the Hf3 Rb4 Te8(0001) surface (R3̄m) (from the bulk band edges) was studied in ML-r2SCAN+rVV10, where its electron affinity equals 1.77 eV.

the O6 Te1 V2(101) surface (P4₂/mnm) (from the bulk band edges) was studied in ML-DFT (r2SCAN), where its electron affinity equals 4.33 eV.